Cd3Al–amorphous SiO2 interface; ML-r2SCAN (remark: a learned potential made the glass; this method failed a lab check); eWF: 3.85 eV
triclinic Nb6O(1-30) slab [P-1]; ML-r2SCAN; surface energy σ: 2.26 J m-2
GaAuIr2Sb2 [Cm], (010) surface; ML-r2SCAN; surface energy σ: 1.10 J m-2
VB2 on Ge(001); ML-r²SCAN with HSE06 band edges (remark: this method failed a lab check); electron injection barrier: 0.60 eV